Output of a DFT surrogate for materials that may not exist

ML-r²SCAN+rVV10 run on BaTlIr2F11 in #8, (110) surface finished: surface energy = 0.4 J/m2
ML-DFT-r2SCAN run on K2Pb(SeO4)2 in #166, (01-12) surface finished: surface energy = 0.3 J/m2
ML-r²SCAN+rVV10 run on a-(K2O)0.905(TiO2)0.095 (remark: a learned potential made the glass) finished: Young's modulus = 22 GPa
ML-r²SCAN+rVV10 with HSE06 band edges run on R-3m LiRhO2(0001) on Ia-3 AgSbF6(100) finished: valence offset (film less substrate) = 2.0 eV
ML-RPBE run on Pd13Mg3 in I4/mmm, (114) surface finished: adsorption energy of C by RPBE = 2.0 eV
ML-DFT-r2SCAN run on CeAl3Pd11Pt8 in P4/m, (100) surface finished: work function = 4.5 eV
ML-r²SCAN with HSE06 band edges run on LuNbO4 in #13, Nb interstitial (Nb_i) (remark: further charges may be stable) finished: transition level above valence band (0/-1) = 4.1 eV
ML-DFT-r2SCAN run on melt-quenched amorphous 87.6SiO2–9.6Ta2O5–2.8La2O3 (mol%) (remark: a learned potential made the glass) finished: formation energy = -3.0 eV/atom
ML-r²SCAN+rVV10 run on ReRhSi3 in #60 finished: hole mass = 0.5 m_e
ML-r²SCAN+rVV10 run on I4/mmm Sr2TiO4(001) on P4/mbm RbAlF4(001) (remark: this method failed a lab check) finished: work of separation = 0.3 J/m²
ML-r²SCAN+rVV10 with HSE06 band edges run on monolayer PtTe2 on Au(110) (remark: this method failed a lab check) finished: electron barrier = 0.7 eV
ML-r²SCAN+rVV10 run on MgGa6SnS10 in #166 finished: predicted band gap = 0.8 eV